{"compound": "Al0.125Ga0.875As0.8125Sb0.1875/Al0.4375Ga0.5625As0.75P0.25 heterojunction on a (001) GaAs substrate", "method": "ML-HSE06 with spin–orbit coupling", "remark": "this method failed a lab check", "electron barrier from the first layer into the second [eV]": 0.15}
{"compound": "Zn0.25Cd0.75Se0.3125Te0.6875/ZnTe heterojunction on a (001) MgTe substrate", "method": "ML-HSE06 with spin–orbit coupling", "remark": "this method failed a lab check", "electron barrier from the first layer into the second [eV]": 0.69}
{"compound": "AlGaAs (Al fraction 0.4375)/AlAs heterojunction on a (001) In0.25Ga0.75As substrate", "method": "ML-HSE06 with spin–orbit coupling", "remark": "this method failed a lab check", "electron barrier from the first layer into the second [eV]": -0.18}
{"compound": "InGaAs (In fraction 0.9375)/InAlAs (In fraction 0.0625) heterojunction on a (110) Hg0.4375Mg0.5625Se substrate", "method": "ML-HSE06 with spin–orbit coupling", "remark": "this method failed a lab check", "electron barrier from the first layer into the second [eV]": 0.86}
{"compound": "GaPSb (Sb fraction 0.1875)/In0.0625Al0.9375As0.0625P0.9375 heterojunction on a (001) AlAs substrate", "method": "ML-HSE06 with spin–orbit coupling", "remark": "this method failed a lab check", "electron barrier from the first layer into the second [eV]": -0.41}
{"compound": "GaAsP (P fraction 0.0625)/In0.3125Al0.6875As0.125P0.875 heterojunction on a (001) AlAs substrate", "method": "ML-HSE06 with spin–orbit coupling", "remark": "this method failed a lab check", "electron barrier from the first layer into the second [eV]": 0.02}
{"compound": "InGaAs (In fraction 0.6875)/In0.75Al0.25As0.5P0.5 heterojunction on a (110) Ge substrate", "method": "ML-HSE06 with spin–orbit coupling", "remark": "this method failed a lab check", "electron barrier from the first layer into the second [eV]": 0.40}
{"compound": "Si0.53125Ge0.4375Sn0.03125/Si0.09375Ge0.78125Sn0.125 heterojunction on a (001) Si0.5Ge0.5 substrate", "method": "ML-HSE06 with spin–orbit coupling", "remark": "this method failed a lab check", "electron barrier from the first layer into the second [eV]": 0.12}